Properties predicted by machine learning for materials that may not exist (not calculations):

We ran ML-r²SCAN on the (001) surface of ScTaO4 (P-1) and found that its adsorption energy of F by r2SCAN is 1.4 eV.